Machine-learning estimates, not calculations

{"formula": "monoclinic HfO2", "sg": "P21/c, no. 14", "case": "Cu dopant on a Hf site neighboring an O vacancy defect", "xc": "ML-predicted HSE06", "pair binding energy for Cu_Hf[-3] + Vac_O[+2] ⇌ (Cu_Hf–Vac_O)[-1] (energy released on pairing) [eV]": 2.92}